Machine-learning estimates, not calculations

crystal & space group & system & theory & result \\
\hline
InGaZnO4 & P2/m & Fe migration by the interstitial mechanism, ordered crystalline, charge +4 & ML-estimated r2SCAN & rate-limiting migration barrier 1.46 eV \\
SrTiO3 & - & Ga_i^+1, tetragonal & ML-estimated r2SCAN & migration enthalpy 0.98 eV \\
zinc-blende CdTe & - & mobile interstitial Pt, q = +1 & ML-r2SCAN & migration energy 0.49 eV \\
TiO2 & - & interstitial Sb [+3], anatase & ML-predicted r2SCAN & migration barrier 1.3 eV \\
ZrO2 & P21/c & I_int in charge state +3, monoclinic & estimated HSE06 & migration barrier 2.26 eV \\
HfO2 & - & Fe_int^+3, polar orthorhombic & ML-r2SCAN & hopping barrier for long-range diffusion 2.63 eV \\
ZnTe & F-43m & mobile interstitial Sb with charge -1, zinc-blende & ML-r2SCAN & hopping barrier for long-range diffusion 0.68 eV \\
GaN & - & Zr interstitial, q = +2, wurtzite & ML-predicted r2SCAN & migration barrier 1.73 eV \\
bixbyite Y2O3 & - & Y-site W with an adjacent Y vacancy with charge -2 & ML-HSE06 & migration energy 3.19 eV \\
La2O3 & - & Cl on interstitial sites [+1], hexagonal & ML-HSE06 & kinetic barrier to long-range diffusion 1.4 eV \\
Rh & Fm-3m & vacancy-assisted Pd on Rh sites (with V_Rh), fcc & ML-predicted r2SCAN & migration barrier 1.83 eV \\
LaAlO3 & - & Fe(i) carrying total charge 0, rhombohedral & estimated HSE06 & migration energy 1.23 eV \\
BeO & P63mc & interstitial Cu diffusion, wurtzite, charge +2 & ML-r2SCAN & activation energy for migration 0.84 eV \\
InGaAs2 & - & +1 state of the Bi interstitial, ordered zinc-blende & ML-r2SCAN & migration barrier 0.79 eV \\
AlN & - & Ti interstitial carrying total charge +1, wurtzite & ML-predicted r2SCAN & energy barrier for diffusion (excluding formation) 2.1 eV \\
HfSiO4 & I41/amd & +1 state of P on the O site paired with a O vacancy, zircon-type & surrogate r2SCAN & migration barrier 2.74 eV \\
Si3N4 & - & Zn interstitial, q = +1, β-phase & ML-r2SCAN & migration barrier 0.11 eV \\
BAs & F-43m & Zr_B–V_B pair carrying total charge -2, zinc-blende & ML-predicted r2SCAN & diffusion barrier 3.77 eV \\
SiC & F-43m & interstitial In atoms with charge +3, 3C & estimated HSE06 & rate-limiting migration barrier 3.09 eV \\
Y3Al5O12 & Ia-3d & W_i [+3], garnet & ML-predicted HSE06 & kinetic barrier to long-range diffusion 1.68 eV \\
rhombohedral YOF & - & -2 state of Se in interstitial configuration & surrogate HSE06 & activation energy for migration 1.75 eV \\
Cu2O & Pn-3m & diffusing Sb interstitials in charge state +3, cuprite & ML-estimated HSE06 & migration enthalpy 0.82 eV \\
Ni & - & B on the Ni site paired with a Ni vacancy, fcc & ML-estimated r2SCAN & migration barrier 1.13 eV \\
CaF2 & - & Au atom at an interstitial site in the -1 charge state, fluorite-type & surrogate r2SCAN & hopping barrier for long-range diffusion 1.08 eV \\
WS2 & P63/mmc & +1 state of mobile interstitial Li, bulk 2H & surrogate r2SCAN & hopping barrier for long-range diffusion 0.6 eV \\
β-Ga2O3 & - & mobile interstitial Pd [+4] & ML-r2SCAN & kinetic barrier to long-range diffusion 1.44 eV \\
Ge & - & interstitial Ru atoms, q = 0, diamond-cubic & ML-estimated HSE06 & migration barrier 0.68 eV \\
BN & F-43m & +1 state of Pd atom at an interstitial site, zinc-blende & ML-HSE06 & hopping barrier for long-range diffusion 1 eV \\
HfZrO4 & Pc & mobile interstitial Si with charge 0, ordered ferroelectric & ML-predicted r2SCAN & hopping barrier for long-range diffusion 1.26 eV \\
orthorhombic Si2N2O & - & +3 state of As on interstitial sites & ML-r2SCAN & kinetic barrier to long-range diffusion 0.98 eV \\
MoS2 & P63/mmc & migration of interstitial Si, bulk 2H, charge +4 & estimated r2SCAN & migration barrier 1.54 eV \\
WSe2 & - & Ti interstitial [0], bulk 2H & estimated r2SCAN & migration barrier 1.5 eV \\